Calculated results with some random noise added

Task: estimate the approximate HSE result for the complex formed by N on the C site and P on the Si site in zinc-blende SiC.
Answer: (2+/0) level relative to the valence band maximum 2.27 eV

Q: What does approximate HSE give for the complex formed by Mg on the Si site and Zr on the Si site in α-quartz SiO2 (space group P3221) (remark: Mg_Si–Zr_Si(0) has rearranged away from the named sites; the host may rearrange around Mg_Si–Zr_Si(0))?
A: The (0/2-) level relative to the valence band maximum is 3.59 eV.

Task: estimate the approximate HSE result for Ba on Hf's site next to Ta on Hf's site in monoclinic HfO2 (space group P21/c) (remark: the host may rearrange around Ba_Hf–Ta_Hf(+2); a lower state of Ba_Hf–Ta_Hf(+2) may be missing; the host may rearrange around Ba_Hf–Ta_Hf(+1)).
Answer: (2+/+) level relative to the valence band maximum 0.54 eV